| formula | method | remark | hole barrier from the first layer into the second [eV] |
|---|---|---|---|
| junction between β-AlGaO3 and β-Al0.75In0.25GaO3 grown on β-Al0.5Ga1.5O3(010) | an ML model of a dielectric-dependent hybrid + spin-orbit coupling | this method failed a lab check | -0.04 |
| BaTiO3/SrHfO3 on LaYO3(001) | an ML model of a dielectric-dependent hybrid + spin-orbit coupling | this method failed a lab check | 0.92 |